Machine-learning estimates, not calculations

crystal  method  remark  interfacial work of separation [J m⁻²]
R-3c LaAlO3(01-12) on Pna21 ZnGeN2(010)  ML-estimated r2SCAN+rVV10  -  2.1
cubic Ac (100) on top of cubic LuS (100)  ML-estimated r2SCAN+rVV10  -  1.1
cubic BaS (100) on top of cubic RuSi (110)  ML-estimated r2SCAN+rVV10  -  0.9
Pa-3 CuS2(100) on Fm-3m NaCl(100)  ML-estimated r2SCAN+rVV10  this method failed a lab check: work of separation  0.3
tetragonal MnGa (001) on top of hexagonal PtSn (101̄0)  ML-estimated r2SCAN+rVV10  -  2.5
tetragonal Nb₃Si₂ (110) on top of cubic VH₂ (110)  ML-estimated r2SCAN+rVV10  -  3.3
hexagonal Hf (101̄1) on top of hexagonal RhTe (101̄0)  ML-estimated r2SCAN+rVV10  -  3.5
cubic Ag (111) on top of monoclinic Ba₂ZnO₃ (001)  ML-estimated r2SCAN+rVV10  this method failed a lab check: work of separation  0.8
orthorhombic SrSn (010) on top of monoclinic Ba₂Bi₂O₅ (101̄)  ML-estimated r2SCAN+rVV10  this method failed a lab check: work of separation  0.8
hexagonal Co (0001) on top of hexagonal MoC (112̄0)  ML-estimated r2SCAN+rVV10  -  4.2
hexagonal Zr₅Ge₃ (101̄0) on top of hexagonal Sc₅Ge₃ (101̄0)  ML-estimated r2SCAN+rVV10  -  3.2
Fm-3m VN(100) on F-43m ZnTe(100)  ML-estimated r2SCAN+rVV10  this method failed a lab check: work of separation  0.6
hexagonal ThNi₂ (101̄1) on top of cubic SrO (100)  ML-estimated r2SCAN+rVV10  this method failed a lab check: work of separation  1
Pm-3m ScAl3(100) on Pm-3n Nb3Ge(100)  ML-estimated r2SCAN+rVV10  -  3.5
cubic NiSi₂ (110) on top of orthorhombic NiSi (001)  ML-estimated r2SCAN+rVV10  -  2.3
orthorhombic ZnO₂H₂ (010) on top of rhombohedral TeO₃ (0001)  ML-estimated r2SCAN+rVV10  -  1.7
rhombohedral Ti₂O₃ (0001) on top of cubic PdCu₃ (111)  ML-estimated r2SCAN+rVV10  -  2.2
orthorhombic TiSi (210) on top of hexagonal SrPd₅ (112̄1)  ML-estimated r2SCAN+rVV10  -  3.1
tetragonal BiOCl (001) on top of monoclinic Bi₂In₄S₉ (100)  ML-estimated r2SCAN+rVV10  -  0.2
hexagonal V₂AlC (0001) on top of cubic Co₂MnGe (110)  ML-estimated r2SCAN+rVV10  -  5.2
cubic Cs₂PbCl₆ (100) on top of cubic MgTe₂ (100)  ML-estimated r2SCAN+rVV10  -  0.2
cubic SrTl (110) on top of tetragonal K₂MgH₄ (001)  ML-estimated r2SCAN+rVV10  this method failed a lab check: work of separation  0.4
Im-3m Ta(100) on R-3 NaBiO3(0001)  ML-estimated r2SCAN+rVV10  this method failed a lab check: work of separation  6.7
cubic LiAlSi (110) on top of cubic RbAu (110)  ML-estimated r2SCAN+rVV10  -  1